Rough figures, taken from calculations and perturbed at random.

The entry for diffusion of Ta-site Mn via Ta vacancies in bcc tantalum records the approximate r²SCAN migration barrier (in all three dimensions) as 0.86 eV.
Note that the approximate r²SCAN migration barrier (in all three dimensions) for Cu_i diffusion in ordered zincblende SiGe (charge state 0, unpaired electrons: 1) (remark: At the lowest form or the saddle a carrier is only weakly bound, and spreads over much of the supercell; The lowest form's or the saddle's largest moves, in the smaller cell and then in HSE06, add up to over 0.8 Å, so HSE06's value is less sure) is 0.06 eV.
Property: migration barrier (in all three dimensions); system: diffusion of Cu-site Zr via Cu vacancies in fcc copper; approximate r²SCAN value: 0.5 eV.
According to approximate r²SCAN, the migration barrier (in all three dimensions) for O_i diffusion in zincblende aluminum arsenide (charge state 0) (remark: The program warned of excitonic_instability at the lowest form or on the highest hop, so an electronic state may not be the lowest) equals about 1.28 eV.
With the approximate HSE06 functional, the migration barrier (in all three dimensions) for Ga_i diffusion in cuprite cuprous oxide (charge state +1) works out to 0.69 eV.
For Ru_i diffusion in wurtzite zinc oxide (charge state +3, unpaired electrons: 1) (remark: The search reached its limit of time before it had tried every likely hop, so a lower path is likelier than usual), approximate HSE06 gives the migration barrier (in all three dimensions) as 1.71 eV.
The approximate r²SCAN migration barrier (in all three dimensions) for diffusion of As-site P via As vacancies in zincblende boron arsenide (charge state -1, unpaired electrons: 2) (remark: In r2SCAN the search met a form with two or more host atoms on other elements' sites, 4.1 eV under the path's top) is 6.0 eV.
Result for Fe_i diffusion in orthorhombic disilicon dinitride oxide (charge state 0, unpaired electrons: 2), approximate r²SCAN level, migration barrier (along [0 0 1]): about 0.38 eV.
For Ca_i diffusion in zincblende boron nitride (charge state +2) (remark: In r2SCAN a form with the displaced host atom further from the guest, or the host further rearranged, lies up to 0.3 eV below the lowest compact form), the approximate HSE06 migration barrier (in all three dimensions) is about 2.18 eV.
System: K_i diffusion in bulk 2H-molybdenum disulfide (charge state +1) (remark: r2SCAN's barrier changed by -0.35 eV from the smaller supercell to the larger, so it may not be converged in the cell's size); functional: approximate HSE06; migration barrier (within the (0 0 1) plane): 1.37 eV.
Our approximate r²SCAN estimate of the migration barrier (along [0 0 1]) for Sb_i diffusion in zircon-type ZrSiO4 (charge state +3) is 1.4 eV.
Our approximate r²SCAN estimate of the migration barrier (within the (0 0 1) plane) for B migration by the interstitial mechanism in AlN (P63mc, wurtzite, charge -1, unpaired electrons: 2) (remark: If the spin changes on the way, to 0 unpaired electrons, the barrier in r2SCAN could be as low as 0.70 eV; In HSE06 the form with 0 unpaired electrons is 0.08 eV lower, and its own barrier is 0.64 eV) is about 1.8 eV.
Question: For Sn migration by the vacancy mechanism in SiC (P63mc, 4H, on Si's site, paired with a vacancy of Si, charge 0, unpaired electrons: 2), what is the migration barrier (within the (0 0 1) plane) in approximate r²SCAN? Answer: 5.34 eV.
With the approximate r²SCAN functional, the migration barrier (in all three dimensions) for Co_i diffusion in ordered zincblende SiGe (charge state +1, unpaired electrons: 2) works out to 0.87 eV.
Method: approximate r²SCAN; property: migration barrier (in all three dimensions); structure: He_i diffusion in fluorite-type cobalt disilicide; value: about 2.7 eV.
The predicted migration barrier (within the (0 0 1) plane) for Si migration by the interstitial mechanism in BeO (P63mc, wurtzite, charge +4) (remark: In r2SCAN another form that isn't compact lies up to 0.5 eV below the one that the barrier counts from), using approximate HSE06, is about 2.80 eV.
Applied to diffusion of Zr-site Cr via Zr vacancies in rocksalt zirconium nitride (remark: The lowest form has the vacancy as far from the guest as the definition allows, so they may repel, and be kept together only by the definition), approximate r²SCAN gives the migration barrier (in all three dimensions) as 3.58 eV.
Here the migration barrier (in all three dimensions) for In_i diffusion in diamond-cubic germanium (charge state +1) is given by approximate HSE06 as about 1.49 eV.
